crystal & symmetry & system & method & result \\
\hline
Sr$_4$MgBe$_2$W$_2$Au$_2$O$_{16}$ & #4 & - & ML-PBE0 & estimated E$_g$ 4.39 eV \\
Ba$_3$Bi$_2$ & #122 & - & ML-HSE06 & estimated E$_g$ 0.85 eV \\
a-As–Se (71 at.% As and 29 at.% Se) & - & - & an ML model of a learned potential & dens. 4.41 g cm⁻³ \\
FrK$_2$TaTe$_4$ & #121 & (1 0 2) face & ML-r²SCAN & ionisation energy 4.33 eV \\